Values estimated by a neural network for known or invented materials

We ran ML-HSE06 on Nb on Si's site in CdSiP2 (P-4m2) (remark: further charges may be stable) and found that its transition level above valence band (+1/0) is 0.32 eV.